Estimates, from a fitted model

For each compound: ML-estimated band gap [electron-volts]; ML-estimated static dielectric constant; ML-estimated thermal conductivity [W/m·K]
CaMg2P2O8 7.46, 7.2, 2.14
MnAsS 1.18, 18, 4.62
Na2DyGa4SbS10 2.69, 12, 0.94
LaTlSnSe4 (space group Pbca) 1.42, 23, 0.496
Mn2MoTeO7 3.05, 13, 1.38
MgSbBrO2 3.67, 11, 2.13
EuRe3H6O15 2.92, 7.2, 1.93
Ge2H8PN4O4F 5.34, 5.8, 1.62
Na2In3AgS6 2.23, 15, 1.03
Na2Sn2PdBr8 2.11, 10, 0.455
FeClSe 1.40, 9, 3.46
K2SnS3 2.84, 8, 1.19
K0.08Rb0.92Sn2Br5 3.14, 21, 0.448
Cu2Hg0.9Pd0.1SiSe4 1.24, 14, 1.05
BaBiP2Se6 1.68, 17, 0.62
Na2.25Ag0.75MoO4F 3.78, 7.1, 1.11
Rb2RuCl6 (space group Fm-3m, No. 225) 1.71, 6.6, 0.82
I2O7 3.11, 7.6, 5.6
Bi4Te4PdS12 0.91, 39, 0.90
Ba3Sn0.79Bi2.21Se8 0.77, 46, 0.417
Nd(CdO)3 1.76, 18, 2.44
Li2.4Na0.6In2Br9 3.80, 7.5, 0.64
RbCa3Er2Se5 2.21, 11, 5.0
Sm3FePbSe3O5 1.12, 23, 1.78